Machine-learning estimates, not calculations

estimated r2SCAN+rVV10 gives AuSn4(010) on top of TiAl3(101) an ideal work of separation (W_sep) of 2.11 J/m^2.

estimated r2SCAN+rVV10 gives YSb(100) on top of RbCaF3(100) (remark: this method failed a lab check: work of separation) an ideal work of separation (W_sep) of 0.88 J/m^2.

estimated r2SCAN+rVV10 gives CaBr2(110) on top of BP(110) an ideal work of separation (W_sep) of 0.34 J/m^2.

estimated r2SCAN+rVV10 gives TiN(001) on Sr-ended SrZrO3(010) (orthorhombic perovskite structure) (remark: this method failed a lab check: a work of adhesion's change between two substrates) a separation work of 1.1 J/m^2.

estimated r2SCAN+rVV10 predicts that Zr3Ge(100) on top of fcc Co(100) has an ideal work of separation (W_sep) of 3.88 J/m^2.

estimated r2SCAN+rVV10 gives CuAl2(110) on top of Sr4As2O(101) (remark: this method failed a lab check: work of separation) an ideal work of separation (W_sep) of 1.25 J/m^2.

estimated r2SCAN+rVV10 gives a Ni(111) coating on MnP-structured PdSi(111) (remark: this method has passed no lab check, and failed one on pairs that react) a separation work of 3.61 J/m^2.

estimated r2SCAN+rVV10 predicts that Zn(0001) on top of NiGe(001) has an ideal work of separation (W_sep) of 1.71 J/m^2.

estimated r2SCAN+rVV10 gives CuGaSe2(101) on top of LaLuO3(001) an ideal work of separation (W_sep) of 1.24 J/m^2.

estimated r2SCAN+rVV10 gives ZnTe(110) on top of Cu3TaS4(110) an ideal work of separation (W_sep) of 0.53 J/m^2.

estimated r2SCAN+rVV10 gives ZrW2(110) on top of DyH2(110) an ideal work of separation (W_sep) of 3.03 J/m^2.

estimated r2SCAN+rVV10 gives CoSn2(110) on top of cubic TaN(100) an ideal work of separation (W_sep) of 1.36 J/m^2.